These calculated values have been blurred a little, so none is exact

## silicon, Na_i carrying total charge +1
approximate r2SCAN results
diffusion barrier (in all three dimensions): 1.55 eV

## bulk hexagonal BN, Cl_int in charge state -1
approximate HSE06 results
energy barrier for diffusion (excluding formation) (within the (0 0 1) plane): 0.32 eV